A fitted model's guesses for known or invented materials (not calculations)

Calculations on orthorhombic strontium yttrium bismuth selenide Sr₃Y₃BiSe₉ in Aem2 with ML-r²SCAN yield an incompressibility of 48.2 GPa.

With ML-r²SCAN, we obtain for hexagonal Ra₂Ca₂GeTeS₃ in P6₃/mmc an incompressibility of 43.8 GPa.

With ML-r²SCAN, we obtain for orthorhombic Mn-Ga-Fe-Re compound Mn₂₄Ga₁₆Fe₂₁Re₃ in Pmm2 an incompressibility of 118 GPa.

With ML-r²SCAN, we obtain for tetragonal La₃ScSi₂Au₃ in I4̄c2 an incompressibility of 79 GPa.

With ML-r2SCAN+rVV10, we obtain for monoclinic La₂CoPN in P2₁/m an incompressibility of 92 GPa.

Calculations on trigonal Al-Ga-Ag-Au compound AlGa₂Ag₂Au₃ in P3̄1m with ML-r²SCAN yield an incompressibility of 106 GPa.

Calculations on monoclinic Ba₄Gd₂Ge₄Ru₄C₅ in C2/m with ML-r²SCAN yield an incompressibility of 71 GPa.

With ML-r²SCAN, we obtain for rhombohedral cobalt chromium vanadium oxide CoCr₂VO₆ in R3 an incompressibility of 222 GPa.

With ML-r²SCAN, we obtain for monoclinic tantalum rhodium arsenide TaRhAs₄ in Cm an incompressibility of 135 GPa.

With ML-r²SCAN, we obtain for Zr3Ti3SiAs2 in P-62m an incompressibility of 145 GPa.

With ML-r²SCAN, we obtain for In6Ti2O13 in R-3 an incompressibility of 178 GPa.

With ML-r²SCAN, we obtain for Sc6Ga9Cu3Ni8Ir12 in P-3 an incompressibility of 195 GPa.

Calculations on La6Mg10ZrAlCr in C2/m with ML-r²SCAN yield an incompressibility of 39.2 GPa.

With ML-r²SCAN, we obtain for triclinic barium silver chromium oxide BaAgCr₂O₈ in P1̄ an incompressibility of 46.6 GPa.

Calculations on orthorhombic cadmium tin palladium fluoride Cd₂SnPdF₁₂ in Cmmm with ML-r²SCAN yield an incompressibility of 48.0 GPa.

With ML-r²SCAN, we obtain for trigonal lanthanum cobalt hafnium nitride LaCoHf₂N₄ in P3̄m1 an incompressibility of 199 GPa.

With ML-r2SCAN+rVV10, we obtain for Ag2GaTe3 in Immm an incompressibility of 65 GPa.

With ML-r²SCAN, we obtain for CoHf2N4 in Fd-3m an incompressibility of 210 GPa.

With ML-r²SCAN, we obtain for Sr4As2Se in I-43d an incompressibility of 38.3 GPa.

With ML-r²SCAN, we obtain for monoclinic yttrium platinum aluminum germanide Y₂Pt₄Al₃Ge in P2/m an incompressibility of 140 GPa.

With ML-r2SCAN+rVV10, we obtain for triclinic AgMo₂H₅O₉ in P1̄ an incompressibility of 34.2 GPa.

With ML-r²SCAN, we obtain for tetragonal niobium technetium germanide Nb₂Tc₅Ge₂ in I4/mmm an incompressibility of 251 GPa.

With ML-r2SCAN+rVV10, we obtain for monoclinic molybdenum silver silicide MoAgSi₂ in P2₁/m an incompressibility of 155 GPa.

Calculations on monoclinic scandium titanium sulfide Sc₃TiS₆ in C2/m with ML-r²SCAN yield an incompressibility of 69 GPa.

With ML-r2SCAN+rVV10, we obtain for triclinic NaAl₆Cr₇Te₈Cl₂₄ in P1 an incompressibility of 17.8 GPa.

With ML-r²SCAN, we obtain for monoclinic strontium tantalum oxide SrTa₆O₁₆ in Cm an incompressibility of 187 GPa.

With ML-r²SCAN, we obtain for orthorhombic KSbF₄ in Ama2 an incompressibility of 21.8 GPa.

With ML-r²SCAN, we obtain for RhO(SO4) in C2/c an incompressibility of 80 GPa.

Calculations on Ni2GeTe in Pmmn with ML-r²SCAN yield an incompressibility of 92 GPa.

With ML-r2SCAN+rVV10, we obtain for hexagonal rubidium niobium telluride RbNbTe₂ in P6₃/mmc an incompressibility of 49.9 GPa.

Calculations on CaLa2C4 in Amm2 with ML-r2SCAN+rVV10 yield an incompressibility of 76 GPa.

With ML-r²SCAN, we obtain for cubic Sc-W compound ScW₂ in Fd3̄m an incompressibility of 193 GPa.